None of the values below was calculated or measured; each is a machine-learned estimate of what the named method would yield. Some random noise has been added.

Entry for the Rh(001)/spinel-type MgGa2O4(001) boundary decorated with 13.0 atoms/nm² of S (remark: not checked against measurements): surrogate r2SCAN relaxed interfacial work of separation = 0.3 J/m2.
Property: relaxed separation energy per unit area; system: the interface between Ce(001) and anti-CdI2-type Ta2C(01-12) containing O impurities at 2.7e14 cm⁻² (remark: this method has passed no lab check, and failed one on pairs that react); surrogate r2SCAN+rVV10 value: 3.2 J/m².
With the surrogate r2SCAN functional, the work of separation (relaxed, with the impurity staying on whichever surface gives the lower energy) for the Sn(100)/TaN(10-11) (ε-TaN structure) interface after the addition of C at a dose of 8.1e14 cm^-2 (remark: not checked against measurements) works out to about 0.1 J/m².
Question: For tetragonal zirconia-type ZrO2(101) coated with Ni(001), with 9.9 atoms of O per square nanometre at the boundary (remark: this method failed a lab check: a work of adhesion's change between two substrates), what is the work of separation (relaxed separated slabs minus the joined interface, per unit area, with the impurity on its preferred side) in surrogate r2SCAN+rVV10? Answer: 0.93 J/m².
For the interface between Na(110) and CrB-type TaB(111) containing 5.7 B atoms per square nanometre (remark: not checked against measurements), we find the surrogate r2SCAN film-substrate work of separation (including relaxation, with the impurity remaining on the surface where it is more stable) to be 1.3 J/m².
Entry for CuAl2-type Ni2B(101) coated with Rh(111), with 2.4 atoms of F per square nanometre at the boundary (remark: this method has passed no lab check, and failed one on pairs that react): surrogate r2SCAN+rVV10 impurity-modified work of separation = about 3.53 J/m2.
With surrogate r2SCAN, the relaxed work of separation (cost per unit area of detaching the film, with the impurity on the more favourable face) for the CuPd(110)-on-PdCoO2(01-12) (delafossite structure) interface carrying Zr impurities at 1.4e15 cm⁻² (remark: not checked against measurements) is 1.7 J/m2.
We report the surrogate r2SCAN relaxed film-substrate work of separation for Si2N2O(110) (sinoite structure) covered first with F at an areal density of 13.9 nm^-2 and then with Tl(0001) (remark: not checked against measurements) as 1.3 J/m².
